Crystal, Functional, Remark, Young's modulus E [GPa]
Hf₀.₆₂Lu₀.₃₈O₁.₈₁ glass, ML-r2SCAN+rVV10, a learned potential made the glass, 138
"Si–C glass (35 at.% Si and 65 at.% C, 2.417 g/cm3)", ML-r2SCAN+rVV10, a learned potential made the glass, 205
"HfSrSiOxNy glass (Hf:Sr:Si = 78:12:10, O:N = 83:17)", ML-r2SCAN+rVV10, a learned potential made the glass, 129
amorphous Ta61Al29Ti10, ML-r²SCAN, a learned potential made the glass; the modulus is about 15% above a fully relaxed glass's, 150